Surrogate-model predictions (not first-principles results):

crystal  theory  remark  Schottky barrier Φn [eV]
monolayer GeS/AuAl2(111) interface  ML-r2SCAN+rVV10 with HSE06 band edges  this method failed a lab check  0.96
monolayer MoSi2N4/Pb(110) interface  ML-r2SCAN+rVV10 with HSE06 band edges  this method failed a lab check  0.12
monolayer MoTe2/PdBi2 interface  ML-r2SCAN+rVV10 with HSE06 band edges  this method failed a lab check  0.37
monolayer WS2/NiAl(110) interface  ML-r2SCAN+rVV10 with HSE06 band edges  this method failed a lab check  0.68
monolayer MoSSe (Se side down) on RhTe2  ML-r2SCAN+rVV10 with HSE06 band edges  this method failed a lab check  1.19
monolayer GeS/RuO2(110) interface  ML-r2SCAN+rVV10 with HSE06 band edges  this method failed a lab check  1.50
monolayer MoSi2N4/TaN(100) interface  ML-r2SCAN+rVV10 with HSE06 band edges  this method failed a lab check  -0.15
monolayer α-In2Se3 (octahedral In down)/As(01-12) interface  ML-r2SCAN+rVV10 with HSE06 band edges  this method failed a lab check  -0.33